Surrogate-model predictions

According to surrogate r2SCAN+rVV10, an Imm2 copper germanium telluride (101)/Fm-3m lithium selenide (111) stack (remark: this method failed a lab check: work of separation) has a work of separation of 0.5 J/m2.